Estimates for ideal, clean interfaces

Rh2P(100) on Cu3VSe4(110) was studied in ML-predicted r2SCAN+rVV10 (remark: this method failed a lab check: work of separation), where its work of separation equals 1.72 J/m².
Within ML-predicted r2SCAN+rVV10, PrMg(100) on SmRh(100) is found to have a work of separation of 3.13 J/m².